## hexagonal NaPd₂O₂I (P6₂22)
ML-r2SCAN shifted to the HSE06 gap results
birefringence at 589 nm: 0.6

## hexagonal Ce₄Mg₄TlGa₃ (P6̄2m)
ML-DFT-r2SCAN results
highest plasma frequency: 1.6 eV